Surrogate-model predictions

| formula | symmetry | case | theory | remark | result |
|---|---|---|---|---|---|
| alpha-quartz SiO₂ | - | Zn–vacancy defect pair (Zn_Si–Va_O) | ML-HSE06 | shallow levels aren't counted | (+/0) defect level above the top of the valence band 1.65 eV |
| wurtzite AlN | P63mc | C on Al's site next to interstitial H | estimated HSE06 | shallow levels aren't counted | (2−/4−) defect level above the top of the valence band 5.55 eV |